Machine-learning estimates, not calculations

rutile GeO2, vacancy-assisted Se on O sites (with V_O) in the +2 charge state
functional: ML-estimated r2SCAN
diffusion barrier: 2.98 eV

monoclinic ZrO2, mobile interstitial Ti, q = 0
functional: ML-predicted r2SCAN
rate-limiting migration barrier: 2.51 eV

In2O3 (Ia-3), Pt interstitial in charge state 0, bixbyite
functional: estimated r2SCAN
diffusion barrier: 1.37 eV

AlAs, Ga_Al with a neighbouring V_Al, q = -3, zinc-blende
functional: estimated HSE06
migration barrier: 2 eV

Sc2O3, Pd interstitial [+2], bixbyite
functional: surrogate r2SCAN
kinetic barrier to long-range diffusion: 1.82 eV

CdTe (F-43m), Ge migration by the vacancy mechanism, zinc-blende, on Cd's site, paired with a vacancy of Cd, charge 0
functional: ML-predicted HSE06
migration barrier: 1.82 eV

CaF2, interstitial S atom, q = 0, fluorite-type
functional: ML-predicted r2SCAN
migration barrier: 0.63 eV

hexagonal La2O3, Br on interstitial sites in the -1 charge state
functional: surrogate HSE06
energy barrier for diffusion (excluding formation): 0.83 eV